{"formula": "Mg(0001) [P63/mmc] contact on InBr(111) [Cmcm], coincidence cell 4", "xc": "ML-r²SCAN+rVV10 with HSE06 band edges", "remark": "this method failed a lab check", "n-type Schottky barrier [eV]": 0.59}
{"formula": "melt-quenched amorphous gallium-antimony-selenium (4 at.% Ga, 41 at.% Sb and 55 at.% Se)", "xc": "ML-r²SCAN+rVV10", "remark": "a learned potential made the glass", "formation energy per atom [eV per atom]": -0.20}
{"formula": "CuMg2InS4", "sg": "I-42m", "case": "interstitial hydrogen atom, growth conditions most conducive to defect formation", "xc": "ML-r²SCAN with HSE06 band edges", "remark": "further charges may be stable", "ΔH_f (E_F = E_VBM + E_g/2) [eV]": 1.53}
{"formula": "NaZnVO4", "sg": "I-4", "case": "neutral oxygen vacancy, O-rich growth conditions", "xc": "ML-r²SCAN+U", "E_form [eV]": 4.80}
{"formula": "NiMnCr2Se6", "sg": "R3", "xc": "ML-r2SCAN", "plasma energy ħω_p [eV]": 1.12}
{"formula": "AlGaO3", "sg": "C2/m", "case": "neutral O vacancy, O-rich", "xc": "ML-r2SCAN", "E_form [eV]": 4.99}
{"formula": "Ga0.125In0.875As–Cd0.875Mg0.125S0.8125Te0.1875 heterointerface, (001) orientation, at the in-plane lattice constant of InP", "xc": "ML-HSE06 + SOC", "remark": "this method failed a lab check", "conduction band step from In0.875Ga0.125As to Cd0.875Mg0.125S0.8125Te0.1875 [eV]": 0.38}
{"formula": "LaSb3O9", "sg": "R3", "xc": "ML-r2SCAN", "hole effective mass [m_e]": 7.1}
{"formula": "CoPdCu", "sg": "Pmmn", "xc": "ML-PBEsol", "shear modulus μ [GPa]": 71}
{"formula": "bilayer NbLi2S3", "xc": "ML-r²SCAN+rVV10", "remark": "this method failed a lab check", "ideal work of separation [J/m2]": 0.341}
{"formula": "Hf2Ni2AsP3", "sg": "P1", "xc": "ML-HSE06", "predicted band gap [eV]": 0.00}
{"formula": "Ag8Cd4FeSn3Se12S4", "sg": "Cm", "xc": "ML-r²SCAN+rVV10", "shear modulus μ [GPa]": 10.8}
{"formula": "Pt2AgAu2(0001)", "sg": "R-3m", "xc": "ML-r2SCAN", "work function φ [eV]": 5.18}
{"formula": "BaGa2GeO6", "sg": "P63/m", "xc": "ML-HSE06", "enthalpy of formation [eV per atom]": -2.15}
{"formula": "CuCrP2S6", "sg": "C2", "xc": "ML-r²SCAN+rVV10", "enthalpy of formation [eV per atom]": -0.47}
{"formula": "PtAu", "sg": "P-6m2", "xc": "ML-r2SCAN", "predicted band gap [eV]": 0.00}
{"formula": "InP(110) contacted by HfMo2", "xc": "ML-r²SCAN with HSE06 band edges", "remark": "this method failed a lab check", "n-type Schottky barrier [eV]": 0.31}
{"formula": "NaLi2Ti4O12", "sg": "Pmmn", "case": "neutral oxygen vacancy, O-rich growth conditions", "xc": "ML-r2SCAN", "E_form [eV]": -0.42}
{"formula": "SrLaAgTeSe2", "sg": "Cmcm", "xc": "ML-r²SCAN+rVV10", "remark": "without LO-TO splitting", "highest phonon wavenumber at q = 0 (without LO–TO splitting) [cm^-1]": 170}
{"formula": "BeFe2S4", "sg": "I-42m", "xc": "ML-HSE06", "predicted band gap [eV]": 2.06}
{"formula": "CuZn4O4Cl", "sg": "C2/c", "xc": "ML-r²SCAN+U", "enthalpy of formation [eV per atom]": -1.42}
{"formula": "Sr3PdBi2", "sg": "Pnma", "xc": "ML-r2SCAN", "remark": "without LO-TO splitting", "highest phonon wavenumber at q = 0 (without LO–TO splitting) [cm^-1]": 157}
{"formula": "ZnFeMnO4", "sg": "Imma", "xc": "ML-r²SCAN+U and HSE06", "ε(0)": 13.5}
{"formula": "TeO2(110) [P41212]/GeSb2Te4(0001) [R-3m] interface", "xc": "ML-r²SCAN+rVV10 with HSE06 band edges", "valence band step from GeSb2Te4 to TeO2 [eV]": -1.53}